Machine-learning estimates, not calculations

monoclinic HfO2, 1NN complex of one B atom in place of a host Hf atom with Si at a site normally held by O by ML-estimated HSE06 => binding energy for B_Hf(-1) + Si_O(+4) → B_Hf–Si_O(+3) 4.64 eV
Hf0.5Zr0.5O2 in hafnia's polar orthorhombic form, with Hf and Zr in alternate (001) planes, Li occupying one Hf site adjacent to the O monovacancy by estimated HSE06 => binding energy in the neutral charge state 6.52 eV
α-Al2O3, C on O's site next to I on O's site by ML-estimated HSE06 => E_B (neutral) 5.19 eV
silicon, Fe_i-Ni_i pair by estimated HSE06 => equilibrium binding energy at mid-gap 0.18 eV